Estimates, from a fitted model

# ML-estimated lattice constant a [Å]; ML-estimated formation enthalpy [eV/atom]
CsTi₂P₃O₁₂ (R3̄c) is 8.90 -2.83
Si₂Sn₂Yb (I4/mmm) is 4.297 -0.34
CeAg₇.₁₇Ga₄.₈₃ (I4/mmm) is 8.28 -0.19
Ti₂.₉₄₄Al₀.₉₉₆Si₀.₀₃Ge₀.₀₃ (P6₃/mmc) is 6.040 -0.29
Ru₂B (I4/mcm) is 5.697 -0.15
Eu(SnCu)₂ (P4/nmm) is 4.494 -0.41
CaSiNi (Fd3̄m) is 6.252 -0.55
CuCoMnAl (F4̄3m) is 5.904 -0.24